Zr5Ir4Zn (P4/mmm) / ML-DFT-r2SCAN / largest principal plasma frequency: 5.58 eV
Lu3SiC (Pm-3m, #221) / ML-DFT-r2SCAN / 11 component of the elastic stiffness tensor in Voigt notation: 238 GPa
CuTeS3 (Pnma) / ML-r2SCANh / total magnetic moment per atom: 0.001 μB/atom
TiMg3SrN4 (I41/a, #88), point defect Al_{Mg}, growth conditions most conducive to defect formation / ML-r2SCAN with HSE06 band edges (remark: further charges may be stable) / E_f(q = +1, EF = E_VBM): -2.17 eV